AsRuTe in P-1, triclinic was studied in ML-r2SCAN+rVV10, where its enthalpy of formation equals -0.4 eV per atom.

Within ML-r2SCAN meta-GGA, CuIr2Sc3 in P-3m1, trigonal is found to have an enthalpy of formation of -0.9 eV per atom.

Cl12Ga3KTe8 in R32, rhombohedral was studied in ML-r2SCAN+rVV10, where its enthalpy of formation equals -1.0 eV per atom.

AlPt9Ta2 in P4/mmm, tetragonal was studied in ML-DFT-LDA, where its enthalpy of formation equals -0.7 eV per atom.

Within ML-r2SCAN meta-GGA, RuSc6V2 in Immm, orthorhombic is found to have an enthalpy of formation of -0.1 eV per atom.

Sc2NiRh in P4/mmm was studied in ML-r2SCAN meta-GGA, where its enthalpy of formation equals -0.8 eV per atom.

Within ML-r2SCAN meta-GGA, La4AlSn3 in Pmm2 is found to have an enthalpy of formation of -0.8 eV per atom.

Ag5CuZn in Cmcm, orthorhombic was studied in ML-r2SCAN meta-GGA, where its enthalpy of formation equals 0.0 eV per atom.

CrGaO6Pt in P42nm, tetragonal was studied in ML-r2SCAN meta-GGA, where its enthalpy of formation equals -1.5 eV per atom.

Ga3IrRh4 in R-3m, rhombohedral was studied in ML-r2SCAN meta-GGA, where its enthalpy of formation equals -0.5 eV per atom.

Within ML-r2SCAN+U, Ag2FeO6Y2 in P-1, triclinic is found to have an enthalpy of formation of -2.2 eV per atom.

Within ML-DFT (PBEsol), Ca2Pb3Sr3 in P63/mcm, hexagonal is found to have an enthalpy of formation of -0.6 eV per atom.

Within ML-r2SCAN meta-GGA, Ga8Mn4Zr in I4/mmm, tetragonal is found to have an enthalpy of formation of -0.2 eV per atom.

Within ML-r2SCAN meta-GGA, Dy2Ti3Mn in R-3m is found to have an enthalpy of formation of 0.1 eV per atom.

Al2Se11TlV4 in F-43m, cubic was studied in ML-r2SCAN meta-GGA, where its enthalpy of formation equals -0.9 eV per atom.

Within ML-r2SCAN meta-GGA, Ag7Al2AuPt24Ti14 in P2/m, monoclinic is found to have an enthalpy of formation of -0.8 eV per atom.